Task: estimate the ML-r2SCAN+rVV10 result for orthorhombic Fr$_{2}$PtSe$_{2}$ [Immm, #71].
Answer: elastic constant (C11) 84 GPa

Q: What does ML-DFT (r2SCAN) give for ThCo2Si2 [I4/mmm]?
A: The elastic constant (C11) is 276 GPa.

Task: estimate the ML-r2SCAN+U result for triclinic Bi$_{2}$CeClH$_{2}$O$_{8}$Pb$_{2}$ [P$\bar{1}$, #2].
Answer: elastic constant (C11) 66 GPa

Task: estimate the ML-r2SCAN+rVV10 and r2SCAN result for monoclinic Ca$_{2}$S$_{3}$Sn [C2, #5].
Answer: elastic constant (C11) 94 GPa

Q: What does ML-r2SCAN+U give for LiMnO(PO4) [P-1]?
A: The elastic constant (C11) is 213 GPa.

Task: estimate the ML-DFT (r2SCAN) result for W2Sb3 [I4/mmm].
Answer: elastic constant (C11) 208 GPa

Task: estimate the ML-r2SCAN+rVV10 and r2SCAN result for trigonal FORh [P3m1, #156].
Answer: elastic constant (C11) 310 GPa

Q: What does ML-r2SCAN+rVV10 give for monoclinic As$_{2}$SSbY$_{4}$ [P2/m, #10]?
A: The elastic constant (C11) is 151 GPa.